Estimates for ideal, clean interfaces

Crystal  Functional  Remark  Result
hexagonal Hf2S(0001) deposited on hexagonal Mg(10-11)  surrogate r2SCAN+rVV10  -  interface separation energy 2.5 J m⁻²
tetragonal Fe2B(001) deposited on tetragonal ZrO2(001)  surrogate r2SCAN+rVV10  this method failed a lab check: work of separation  interface separation energy 2.05 J m⁻²
hexagonal GaN(11-20) deposited on cubic GaAs(110)  surrogate r2SCAN+rVV10  -  interface separation energy 1.25 J m⁻²
P4/mmm MnPt(101) on Pnnm FeP2(010)  surrogate r2SCAN+rVV10  this method failed a lab check: work of separation  interface separation energy 2.83 J m⁻²
orthorhombic AuSn4(010) deposited on cubic RbCl(100)  surrogate r2SCAN+rVV10  this method failed a lab check: work of separation  interface separation energy 0.28 J m⁻²
tetragonal Hf3Si2(110) deposited on cubic ZnS(111)A  surrogate r2SCAN+rVV10  this method failed a lab check: work of separation  interface separation energy 2.5 J m⁻²
I4/mmm Hf3Te2(001) on R-3c LaAlO3(01-12)  surrogate r2SCAN+rVV10  this method failed a lab check: work of separation  interface separation energy 0.37 J m⁻²
TiAl-terminated antiperovskite-type Ti3AlC(001) with a Sr(001) overlayer  surrogate r2SCAN+rVV10  this method has passed no lab check, and failed one on pairs that react  work of interfacial separation per unit area 1.32 J m⁻²
hexagonal Ru(0001) deposited on cubic K2PtCl6(110)  surrogate r2SCAN+rVV10  this method failed a lab check: work of separation  interface separation energy 0.92 J m⁻²
Pnma Co2Si(001) on Pm-3m Sr3SnO(100)  surrogate r2SCAN+rVV10  -  interface separation energy 2.11 J m⁻²
cubic NdZn(110) deposited on cubic MgSc2S4(110)  surrogate r2SCAN+rVV10  this method failed a lab check: work of separation  interface separation energy 1.38 J m⁻²
cubic Nb(110) deposited on tetragonal Hf3Te2(001)  surrogate r2SCAN+rVV10  -  interface separation energy 1.76 J m⁻²
cubic Pd(111) deposited on rhombohedral Sb2Te3(0001)  surrogate r2SCAN+rVV10  this method failed a lab check: work of separation  interface separation energy 1.75 J m⁻²
Fm-3m Rh(111) on Pnma GdAlO3(110)  surrogate r2SCAN+rVV10  this method failed a lab check: work of separation  interface separation energy 1.5 J m⁻²
cubic Nb3Au(110) deposited on tetragonal BaMoO4(101)  surrogate r2SCAN+rVV10  this method failed a lab check: work of separation  interface separation energy 1.37 J m⁻²
Fd-3m MgCu2(100) on Pm-3n Nb3Ge(100)  surrogate r2SCAN+rVV10  -  interface separation energy 3.54 J m⁻²